Surrogate-model predictions

[ML-r2SCAN+rVV10] Cc Cu2GeS3(010) on I41/a SrMoO4(112): work of separation W_sep = 0.49 J/m²
[ML-r2SCAN+rVV10] P6/mmm TiB2(10-12) on Cmcm HfSi2(021): work of separation W_sep = 2.98 J/m²
[ML-r2SCAN+rVV10] P42/mnm CrO2(101)/P-3m1 SrMg2As2(10-11) interface (remark: this method failed a lab check: work of separation): work of separation W_sep = 1.43 J/m²
[ML-r2SCAN+rVV10] Fm-3m HfN(100)/I4/mmm Bi2O2Se(103) interface (remark: this method failed a lab check: work of separation): work of separation W_sep = 2.14 J/m²
[ML-r2SCAN+rVV10] P-6m2 MoC(10-10)/Fm-3m TaN(100) interface: work of separation W_sep = 4.58 J/m²
[ML-r2SCAN+rVV10] P4/mmm TiAl(101)/P41212 SiO2(100) interface (remark: this method failed a lab check: work of separation): work of separation W_sep = 2.63 J/m²
[ML-r2SCAN+rVV10] I41md NbAs(101)/Fd-3m C(110) interface (remark: this method failed a lab check: work of separation): work of separation W_sep = 4.1 J/m²
[ML-r2SCAN+rVV10] P4/nmm ZrS(001)/Pnma SrIn2O4(001) interface (remark: this method failed a lab check: work of separation): work of separation W_sep = 1.06 J/m²
[ML-r2SCAN+rVV10] Pnma Pt2Ge3(100)/P63/mmc Nb2AlC(0001) interface: work of separation W_sep = 4.04 J/m²
[ML-r2SCAN+rVV10] Pnma PtSi(011) on F-43m TiCoSb(110) (remark: this method failed a lab check: work of separation): work of separation W_sep = 2.56 J/m²
[ML-r2SCAN+rVV10] Pnma Pd3B(001)/P-4m2 Ga2AsP(100) [zincblende (110)] interface (remark: this method failed a lab check: work of separation): work of separation W_sep = 1.97 J/m²
[ML-r2SCAN+rVV10] P-3m1 PtSe2(0001) on P6/mmm SrPd5(10-10): work of separation W_sep = 1.41 J/m²
[ML-r2SCAN+rVV10] Fm-3m ScSb(100)/R-3 CaSnO3(10-14) interface (remark: this method failed a lab check: work of separation): work of separation W_sep = 1.29 J/m²
[ML-r2SCAN+rVV10] I-42d CaGeN2(110) on C2/c GdNbO4(010): work of separation W_sep = 1.29 J/m²
[ML-r2SCAN+rVV10] P63/mmc Hf(10-11) on P63/mmc C(0001): work of separation W_sep = 1.2 J/m²
[ML-r2SCAN+rVV10] TiAl(101)/shcherbinaite-type V2O5(001) interface (remark: this method failed a lab check: a work of adhesion's change between two substrates): work of separation W_sep = 3.06 J/m²